Values estimated by a neural network for possibly hypothetical materials (not simulated directly)

[ML-r2SCAN] monoclinic Sc3Y21Te8S4 (P21/c), single Y ↔ S site swap, charge: 0: antisite pair formation energy (nearby sites) = 2.95 eV
[ML-r2SCAN] monoclinic Ag2Ga14La5Ca7 (P21/c), single Ca ↔ Ga site swap, charge: 0: antisite pair formation energy (nearby sites) = 1.61 eV
[ML-r2SCAN] triclinic MoCrBaTe4 (P1), single Ba ↔ Te site swap, charge: 0: antisite pair formation energy (nearby sites) = 3.62 eV
[ML-r2SCAN] Gd6WO12 (R-3), Gd and W on each other's sites, charge: 0: antisite pair formation energy (nearby sites) = 1.88 eV
[ML-r2SCAN] HoScB4 (P6/mmm), B and Ho on each other's sites, charge: 0: antisite pair formation energy (nearby sites) = 10.89 eV
[ML-r2SCAN] KPd2Pb2 (C2/m), K and Pb on each other's sites, charge: 0: antisite pair formation energy (nearby sites) = 0.81 eV
[ML-r²SCAN+U] Mg2VO3 (Immm), V and Mg on each other's sites, charge: 0: antisite pair formation energy (nearby sites) = 1.12 eV
[ML-r2SCAN] trigonal Al2WV6 (P-31m), single W ↔ Al site swap, charge: 0: antisite pair formation energy (nearby sites) = 0.77 eV
[ML-r2SCAN] orthorhombic AlFeTi (Imma), single Ti ↔ Fe site swap, charge: 0: antisite pair formation energy (nearby sites) = 1.08 eV
[ML-r2SCAN] tetragonal Ti2RhSi2 (I4/mmm), single Ti ↔ Si site swap, charge: 0: antisite pair formation energy (nearby sites) = 2.60 eV
[ML-r2SCAN] monoclinic Nb3LiO8 (C2/c), single Li ↔ Nb site swap, charge: 0: antisite pair formation energy (nearby sites) = 1.64 eV
[ML-r²SCAN+rVV10] cubic CdMg3Se4 (P-43m), single Cd ↔ Mg site swap, charge: 0: antisite pair formation energy (nearby sites) = 0.00 eV